## SnPtCuS₄ (Imma)
ML-r2SCAN meta-GGA results
colour parameter L*: 65.0

## Al₂ZnPdIr₂Ca₃ (P312)
ML-r2SCAN meta-GGA results
B/G: 2.52

## Ti₂N₂S (Immm)
ML-r2SCAN meta-GGA results
compressional wave velocity: 8.36 km/s

## Cu2InGaS4 (I-42m)
ML-r2SCAN meta-GGA results
ε_ion: 2.81

## Ti₄Ba₃SrO₁₂ (Pm)
ML-r2SCAN meta-GGA results
F_vib including zero-point energy at 200 K: 45.4 meV per atom

## La₃N₄Cu₄ (Immm)
ML-r2SCAN meta-GGA results
absorptive part of the interband relative permittivity at 0.75 eV: 6.7

## Fr₃AtSCl₁₀ (P1)
ML-r²SCAN+rVV10 results
c-axis hole effective mass: 7.0 m_0

## Ga₂LaGe₂ (I4/mmm)
ML-r2SCAN meta-GGA results
single-crystal elastic constant C13: 52 GPa

## AlCdKTe₃ (C2/c)
ML-r²SCAN shifted to the HSE06 gap results
photon energy hν at the 10 per micron onset of direct absorption: 3.22 eV

## TlGeS3 (Fmm2)
ML-r²SCAN+rVV10 results
single-crystal elastic constant C13: 13 GPa

## La₂As₇S₂Br₇O₁₅ (R3c), evaluated at temperature T = 300 K
ML-r²SCAN+rVV10 results
median v_g (heat carriers): 1.33 km/s

## GeAg₆Si₆ (Immm)
ML-r2SCAN meta-GGA results
absorption cross section per unit volume of a small sphere in water from 400 to 700 nm: 12.3 μm²/μm³

## F₄H₁₀BaN₈O₆ (P1̄)
ML-r²SCAN+SOC results
spin-splitting energy ΔE (VB): 0.00 meV

## SnCaF₆ (Fm3̄m)
ML-r2SCAN meta-GGA results
formation enthalpy with spin-orbit coupling: -3.31 eV atom⁻¹

## Y₂CO₅ (Pnma)
ML-r2SCAN meta-GGA results
polaron mass for electrons: 2.68 m_0

## Co₃V₅Y (R3̄m)
ML-r2SCAN meta-GGA results
absorptive part of the interband relative permittivity at 5 eV: 8.6

## Ga₂NP (P4̄m2), nitrogen self-interstitial (Nᵢ), growth conditions most conducive to defect formation
ML-r²SCAN with HSE06 band edges results
remark: further charges may be stable
E_f(q = +2, E_F = E_VBM): 2.89 eV

## Y-211 (I4/mcm)
ML-r2SCAN meta-GGA results
spacing of the two lowest conduction bands in the spin channel of the CBM: 0.28 eV

## AlInMgTe₄ (I4̄)
ML-r²SCAN shifted to the HSE06 gap results
index of refraction at 589 nm: 3.01

## AlBe₂CuO₄ (R3̄m)
ML-r²SCAN+U shifted to the HSE06 gap results
ideal PCE at 0.5 μm absorber thickness (direct transitions only): 0.0 %

## C6Br18AsCl2NSi2 (P-1)
ML-r²SCAN+rVV10 shifted to the HSE06 gap results
reciprocal dispersive power: 15.4

## Ga2Te3 (Cc)
ML-r²SCAN+rVV10 and r²SCAN results
maximum e_31,f of a clamped film: 0.137 C m⁻²

## Dy4CuCd (F-43m)
ML-r2SCAN meta-GGA results
Poisson's ratio: 0.305

## Ca₂FeAl₂HSi₄VO₁₆ (P1̄)
ML-r²SCAN+U shifted to the HSE06 gap results
n(0): 1.76

## Ni₄Mg₅ (P6₃/mcm)
ML-r2SCAN meta-GGA results
net spin moment: 0.001 μB per atom

## ZnBeAsF (P4/nmm)
ML-r2SCAN meta-GGA results
inverse volume compressibility: 69 GPa

## ZrSc8SnGe6 (P4/mmm)
ML-r2SCAN meta-GGA results
absorption cross section per unit volume of a small sphere in water from 700 to 1350 nm: 5.05 μm²/μm³

## Cr₅Co₄ (P4/mbm)
ML-r2SCAN meta-GGA results
absorption cross section per unit volume of a small sphere in water from 700 to 1350 nm: 3.49 μm²/μm³

## Sc8GeTe4Se3 (R-3m)
ML-r2SCAN meta-GGA results
absorption cross section per unit volume of a small sphere in water from 400 to 700 nm: 18.1 μm²/μm³

## CuAu(101) on TiSi2(001) (C54 structure)
ML-r²SCAN+rVV10 results
remark: this method failed a lab check
work of adhesion (limited to the metal's work of cohesion): 2.78 J m⁻²

## IrSnAgSe₃ (Cmcm)
ML-r2SCAN meta-GGA results
wavelength of the reflectance dip: 526 nm

## Cu3Ni4NbO12 (I-43m)
ML-r²SCAN+U results
single-crystal elastic constant C12: 142 GPa